Wherever a method is named below, the value is a machine-learned estimate of what it would give, not a calculation or measurement. Some random noise has been added.

With estimated r2SCAN, the segregation energy (dopant energy at the best interface site minus that inside the semiconductor) for an extra Cl atom between lattice sites at the junction of Rh2Ge and SiGe(001) (remark: an idealized interface) is -2.0 eV.
This section concerns substitutional Al on the Si site in the interfacial region of ScGe/Si(110) (remark: an idealized interface), whose segregation energy (final minus initial energy as the dopant leaves the semiconductor interior for the best interface site) in estimated r2SCAN is -1.49 eV.
We report the estimated r2SCAN interfacial segregation energy for an interstitial Co atom at the Ge(110) face beneath a layer of Ti2Pd (remark: an idealized interface) as -2.9 eV.
In the estimated r2SCAN description of the Y3Si5 (AlB2 type with ordered vacancies)/Ge(111) heterointerface hosting an interstitial Nb atom (remark: an idealized interface), the solute segregation energy (energy with the dopant at its preferred interface site less that with it in the semiconductor) is -2.3 eV.
In this work, the segregation energy (best interface site versus semiconductor bulk, negative values favour pile-up) for the MoN (rock salt)/Si(110) heterointerface hosting Ni at an interstitial site (remark: an idealized interface) at the estimated r2SCAN level is -0.7 eV.
The entry for one Cl atom in an interstitial position at an interface site in the Os/Ge(111) stack (remark: an idealized interface) records the estimated r2SCAN dopant segregation energy (best interface site relative to the semiconductor interior, negative if the interface is preferred) as -2.8 eV.
Evaluating the bulk-to-interface segregation energy for H at an interstitial site placed at the HfW2-on-Ge(001) interface (remark: an idealized interface) with estimated r2SCAN gives about -1.35 eV.
The entry for an extra Cl atom between lattice sites at an interface site in the Mo3Si/Si(110) stack (remark: an idealized interface) records the estimated r2SCAN segregation energy per dopant atom as -3.17 eV.
Within estimated r2SCAN, the dopant segregation energy (best interface site relative to the semiconductor interior, negative if the interface is preferred) for an interface between NbIr and Si(110) containing interstitial B (remark: an idealized interface) comes to -3.01 eV.
Question: For an extra Ti atom between lattice sites where amorphous B0.9Hf0.1O1.55 meets Si(001) (remark: an idealized interface; a learned potential made the glass), what is the best-site segregation energy in estimated r2SCAN? Answer: -0.4 eV.
If you need the segregation energy (energy change on moving the dopant from inside the semiconductor to its most stable interface site) for an extra vanadium atom between lattice sites placed at the Er3Si5-on-Ge(110) interface (remark: an idealized interface), estimated r2SCAN gives about -2.9 eV.
Using estimated r2SCAN, we find that the energy of segregation (dopant at the optimal interface site minus dopant in the semiconductor) for Ti at an interstitial site at the buried interface of ZrGe2-covered SiGe(001) (remark: an idealized interface) is about -1.9 eV.
Next is the Ge-on-Si substitution at the Au2Ga/Si(001) interface (remark: an idealized interface), where estimated r2SCAN puts the dopant segregation energy at 0.0 eV.
The estimated r2SCAN functional places the segregation energy (minimum dopant energy over interface sites minus its energy within the semiconductor) for interstitial W at the Si(001) face beneath a layer of Ta2C (relaxed from COD 8101059) (remark: an idealized interface) at -2.98 eV.
The short answer is that the estimated r2SCAN segregation energy (dopant energy at the best interface site minus that inside the semiconductor) for the Cu_i defect at the interface that Si(001) forms with amorphous Y2O3 (remark: an idealized interface; a learned potential made the glass) is -0.03 eV.
